# Surrogate-model predictions for materials that may not exist

Crystal; Functional; Interfacial energy [J/m^2]
PtCoO2 on a Ge(111) substrate; ML-DFT (r2SCAN); -1.96
Sc3RuC4 on a GaAs(001) substrate; ML-DFT (r2SCAN); -0.31
TiPdGe on a Ge(110) substrate; ML-DFT (r2SCAN); 0.96
Zr2Ga on In2AsP(110); ML-DFT (r2SCAN); -0.52
TiOs on an AlN(0001) substrate; ML-DFT (r2SCAN); 3.01
Co3B on InAs(110); ML-DFT (r2SCAN); 1.66
YSn3 on InAlP2(110); ML-DFT (r2SCAN); 0.13
Ga on an O-terminated diamond(001) substrate; ML-DFT (r2SCAN); -2.71